Estimates, from a fitted model

For each compound: ML-estimated forbidden gap [eV]; ML-estimated thermal conductivity [W m⁻¹ K⁻¹]; ML-estimated isotropic shear modulus [GPa]; ML-estimated static dielectric constant ε_s
As0.96Sn0.04S: 2.09 1.38 8.0 15.3
Ba0.9Sr0.1Cd2P2: 1.34 2.70 32.5 20.5
Na1.21Ca1.79CdSb2: 0.93 1.23 22.9 18.0
Li0.72Ag0.28GaSe2: 2.50 1.41 19.0 9.0
H8 Ni1 O20 Se12: 3.44 1.64 14.0 6.8
Dy1 Rb1 S3 Zn1: 3.27 1.46 20.9 10.6
Ca1 H6 O7 S1: 7.54 1.26 14.8 6.8
Mg2NbGaO6: 4.32 3.62 84 15.8
Ca1 K1 P3 S9: 3.26 1.08 10.8 8.8
Rb0.8K0.2Cl: 8.06 1.83 8.1 4.99
As1 Na1 P2 S6: 2.54 1.23 9.6 9.7
Ba1 N2 Ti1: 1.64 5.4 49.1 25.4
SmTaO2F: 0.71 3.25 77 19.5
HRh0.96Sn0.04O2: 1.99 8.1 68 11.8
CsPbBr1.79Cl1.21: 2.55 0.339 7.9 24.0
CdSb2S4 [Fd-3m]: 1.76 1.08 14.0 32.0
Al1 Cd1 S1 Sb1 [R3m, rhombohedral]: 1.36 4.19 23.4 11.0
As5 Ba2 K1 O15: 4.70 1.96 31.0 9.2
CaAgPO4: 4.44 1.85 36.5 9.9
In1 N5 Zn6: 1.49 8.4 66 15.3
Pb2Ti4O9F1.9I0.1: 2.99 1.57 52 57
Cu2CdGeS0.1Se3.9: 1.27 1.87 23.3 12.4
Ho1.6Er0.4O3: 5.36 5.8 69 12.5
As4 Pb9 Se15: 0.70 0.58 15.8 121
Cu4 Ga12 Ge3 O28: 3.14 4.24 65 11.0
Ag3NbS3.87Se0.13: 2.35 0.85 12.0 5.9
Ti0.08Re0.92NCl4 [I4, tetragonal]: 1.97 1.60 6.7 5.2
MgHf0.9Ba0.1N2: 2.49 5.6 132 34.1
Ba0.4Sr1.6FeNbO6: 2.08 2.57 78 45.7
Ga0.05In0.95Se: 1.33 4.73 15.0 10.5
GeLaO2Br: 3.51 1.91 27.0 16.0
Cu2ZnGe0.23Si0.77S4: 2.71 2.03 35.0 8.8